- VCrRu2O8 (#2): ML-r²SCAN+U conduction-band effective mass 2.1 mₑ